an ML model of a dielectric-dependent hybrid + spin-orbit coupling gives β-In0.5Ga1.5O3/β-Ga2O3 on β-Ga2O3(001) (remark: this method failed a lab check) an electron barrier from β-In0.5Ga1.5O3 into β-Ga2O3 of 0.34 eV.

ML-DFT (r2SCAN) predicts that amorphous Ti/Zr-doped HfO2 (13 cation % Ti and 10 cation % Zr) (remark: a learned potential made the glass) has a low-frequency dielectric constant of 20.7.

ML-hybrid DFT (HSE06) predicts that K2Te2PuS4 [C2/m] has a predicted bandgap of 0.78 eV.

ML-DD-RSH-CAM predicts that the W_Ta defect in TaYO4 [I41/a] (remark: further charges may be stable) has a (+/0) donor level above the valence band of 4.51 eV.